Calculated results with some random noise added

| compound | symmetry | case | functional | remark | result |
|---|---|---|---|---|---|
| zinc-blende InP | - | N replacing a P atom paired with an In vacancy | approximate HSE06 | N_P–v_In can rearrange into a lower defect; v_In can rearrange into a lower defect | fixed-charge binding energy for N_P(0) + v_In(-2) → N_P–v_In(-2) 0.16 eV |
| diamond cubic Si | Fd-3m | Au on Si's site next to interstitial Mn | approximate HSE06 | - | energy gain upon Au_Si(0) + Mn_i(+1) → Au_Si–Mn_i(+1) 1.15 eV |
| molybdenite (MoS2) | P63/mmc | empty S lattice site and N at a site normally held by S on neighbouring sites | approximate HSE06 | - | Fermi-level-dependent binding energy at the conduction band's bottom -0.21 eV |
| sapphire (Al2O3) | - | Hf_Al substitution beside substitutional C on the Al sublattice | approximate HSE06 | C_Al–Hf_Al(0) has rearranged away from the named sites | binding energy for all-neutral constituents 3.52 eV |
| wurtzite GaN | - | interstitial Be atom next to the B-on-Ga substitution | approximate HSE06 | - | defect-pair binding energy for B_Ga(0) + Be_i(+2) + 2 e⁻ → B_Ga–Be_i(0) 1.33 eV |
| zinc-blende GaAs | F-43m | S on As's site next to Zn on Ga's site | approximate HSE06 | - | binding energy with pair and constituents neutral 1.59 eV |
| β-Ga2O3 | - | C_O-Fe_Ga pair | approximate HSE06 | the host may rearrange around C_O–Fe_Ga(+5); C_O–Fe_Ga(+5) may not be converged | stabilization energy of the pair in C_O(+4) + Fe_Ga(+1) → C_O–Fe_Ga(+5) 1.19 eV |
| quartz-type GeO2 | - | complex of Si on the Ge sublattice and the P-on-Ge substitution at nearest-neighbour separation | approximate HSE06 | - | binding energy of the neutral pair -0.77 eV |
| germanium | - | N on the Ge sublattice and substitutional B on the Ge site on neighbouring sites | approximate HSE06 | - | binding energy of the pair in charge state -4 -0.24 eV |
| monoclinic HfO2 | P21/c | one La atom in place of a host Hf atom in the first coordination shell of an empty O lattice site | approximate HSE06 | - | binding energy associated with La_Hf(-1) + v_O(-1) → La_Hf–v_O(-2) 0.36 eV |
| wurtzite AlN | P63mc | C on N's site next to Zr on Al's site | approximate HSE06 | C_N–Zr_Al(+4) may not be converged | binding energy (positive if they attract) (C_N(+3) + Zr_Al(+1) → C_N–Zr_Al(+4)) -1.07 eV |
| HfZrO4 | Pc | O_i-O_i pair, an ordered alloy | approximate HSE06 | - | binding energy, neutral complex from neutral partners 0.05 eV |
| 4H-SiC | - | Mg on Si's site next to S on C's site | approximate HSE06 | - | binding energy (positive if they attract) (Mg_Si(-1) + S_C(+2) → Mg_Si–S_C(+1)) 1.7 eV |
| bixbyite In2O3 | - | Sn at a site normally held by In with W occupying one In site as its nearest neighbour | approximate HSE06 | - | binding energy with pair and constituents neutral -0.6 eV |
| CuAu-I ordered InGaAs2 | - | Sn_In-H_i pair, an ordered alloy | approximate HSE06 | - | charge-conserving binding energy for Sn_In(+1) + H_i(+1) → Sn_In–H_i(+2) -0.31 eV |
| InGaZnO4 | P2/m | complex of Sn substituting for In and a V_In vacancy, an ordered alloy | approximate HSE06 | Sn_In–v_In(+2) can rearrange into a lower defect; the host may rearrange around Sn_In–v_In(+2); a lower state of Sn_In–v_In(+2) may be missing; the host may rearrange around v_In(0) | pair binding energy at total charge +2 0.82 eV |
| low quartz (SiO2) | - | carbon at an oxygen site paired with a fluorine atom at an interstitial site | approximate HSE06 | C_O–F_i(+3) can rearrange into a lower defect; C_O–F_i(+3) may not be converged; C_O–F_i can rearrange into a lower defect; the host may rearrange around C_O–F_i(+3); F_i(+1) can rearrange into a lower defect; F_i can rearrange into a lower defect | binding energy (positive if they attract) (C_O(+2) + F_i(+1) → C_O–F_i(+3)) 4.12 eV |
| monoclinic ZrO2 | P21/c | Ga on the Zr sublattice with La at a site normally held by Zr as its nearest neighbour | approximate HSE06 | the host may rearrange around Ga_Zr–La_Zr(0) | pair binding energy (Ga_Zr(0) + La_Zr(0) → Ga_Zr–La_Zr(0)) 1.81 eV |
| zircon-type ZrSiO4 | - | vacant Si site and the F-on-O substitution on neighbouring sites | approximate HSE06 | F_O–v_Si can rearrange into a lower defect; v_Si can rearrange into a lower defect | fixed-charge binding energy (q = -3) 3.12 eV |
| 3C-GaP | - | substitutional Mg on the Ga sublattice paired with Te replacing a P atom | approximate HSE06 | - | neutral-state association energy 2.98 eV |
| wurtzite ZnO | P63mc | In on Zn's site next to Na on Zn's site | approximate HSE06 | a level of Na_Zn may be missing | binding energy (attraction positive) for In_Zn(+1) + Na_Zn(-1) → In_Zn–Na_Zn(0) 0.86 eV |
| cassiterite (SnO2) | - | Ga on Sn's site next to N on O's site | approximate HSE06 | Ga_Sn–N_O(+4) may not be converged; N_O(+4) may not be converged; the host may rearrange around N_O(+4) | charge-conserving binding energy for Ga_Sn(0) + N_O(+4) → Ga_Sn–N_O(+4) 4.11 eV |
| rhombohedral LaAlO3 | - | Mg on Al's site next to Sr on La's site | approximate HSE06 | the host may rearrange around Mg_Al–Sr_La(+2) | energy gain upon Mg_Al(+2) + Sr_La(0) → Mg_Al–Sr_La(+2) 0.37 eV |
| hafnon (HfSiO4) | - | Al replacing a Si atom next to a Si_Hf substitution | approximate HSE06 | Al_Si–Si_Hf can rearrange into a lower defect | pair binding energy (Al_Si(-1) + Si_Hf(-1) → Al_Si–Si_Hf(-2)) 0.08 eV |
| cubic diamond (C) | - | nearest-neighbor pair of a missing C atom and substitutional Sn on the C sublattice | approximate HSE06 | - | binding energy evaluated at the valence band's top 9.33 eV |
| bulk hexagonal BN | - | N on B's site next to N on B's site | approximate HSE06 | - | binding energy with pair and constituents neutral 0.03 eV |
| zinc-blende SiGe | - | vacant silicon site beside a carbon atom occupying a silicon site, an ordered alloy | approximate HSE06 | C_Si–v_Si can rearrange into a lower defect; C_Si(0) can rearrange into a lower defect | binding energy (Fermi level at the valence band's top) 0.4 eV |
| rock-salt MgO | - | vacant Mg site paired with a H_i interstitial | approximate HSE06 | - | binding energy (positive if they attract) (Fermi level at the valence band's top) 1.91 eV |
| Cu2O | Pn-3m | Mg on Cu's site next to Na on Cu's site | approximate HSE06 | the host may rearrange around Mg_Cu–Na_Cu(0) | E_B (neutral) 0.65 eV |